Throughout this document, values are a machine-learned model's estimates of what the named functional would produce, not calculations or measurements. Some random noise has been added.

Entry for phosphorus on the Si sublattice at an interface site in the ScRh₃ (relaxed from COD 2310176)/Si(110) stack (remark: an idealized interface): ML-estimated r²SCAN minimum segregation energy (interface minus semiconductor interior, at the most favourable site) = -0.92 eV.
The ML-estimated r²SCAN value of the best-site segregation energy (interface minus semiconductor interior) for an extra silver atom between lattice sites at the interface of SiGe(110) with an overlayer of Hf₄CuSi₄ (relaxed from COD 7213544) (remark: an idealized interface) is -2.28 eV.
The ML-estimated HSE data give the binding energy of the complex for neutral defects (> 0 is attractive) for S on Ge's site next to Se on Ge's site in diamond-cubic Ge (Fd-3m) as about 2.19 eV.
The entry for phosphorus on the Si sublattice at the buried interface of NiSb (NiAs type)-covered Si(001) (remark: an idealized interface) records the ML-estimated r²SCAN dopant segregation energy as -1.01 eV.
For the Rh(001)/MgGa₂O₄(001) (spinel structure) junction incorporating 5.8 atoms/nm² of hydrogen (remark: this method failed a lab check: a work of adhesion's change between two substrates), the ML-estimated r²SCAN+rVV10 interfacial work of separation is about 1.07 J m-2.
The ML-estimated r²SCAN+rVV10 relaxed film-substrate work of separation for the interface between La(111) and W-terminated WC(0001) (tungsten carbide structure) containing 11.4 zirconium atoms per square nanometre (remark: this method has passed no lab check, and failed one on pairs that react) is 2.1 J m-2.
This section concerns Sb(0001) bonded to TaN-terminated Ta₂N(1̄21̄1) (ε-Fe2N structure) with chlorine at a coverage of 1 ML in between (remark: not checked against measurements), whose relaxed separation work (lower of the values for leaving the impurity on the film or on the substrate) in ML-estimated r²SCAN is 0.2 J m-2.
What does ML-estimated HSE give for the pair binding energy (neutral defects, isolated defects minus complex) of a chromium interstitial neighboring a copper interstitial in zinc-blende GaSb? 0.7 eV.
Estimated binding energy of the complex for neutral pair from neutral constituents (isolated defects minus complex) for a bismuth atom occupying a germanium lattice site complexed with a vacant silicon site in zinc-blende Si0.5Ge0.5 (modeled as an ordered alloy) (ML-estimated HSE): 2.4 eV.
As for the RuAl(110)/TiC(001) (rock salt structure) junction incorporating fluorine impurities at 5.4e14 cm⁻² (remark: this method has passed no lab check, and failed one on pairs that react), the relaxed separation work (lower of the values for leaving the impurity on the film or on the substrate) with ML-estimated r²SCAN+rVV10 comes out at 0.8 J m-2.
The work of separation (relaxed, with the impurity staying on whichever surface gives the lower energy) that ML-estimated r²SCAN+rVV10 assigns to Au(111) on TiSi₂(001) (C49 structure) with 6.7 hydrogen atoms per square nanometre trapped beneath the film (remark: this method has passed no lab check, and failed one on pairs that react) is about 1.7 J m-2.
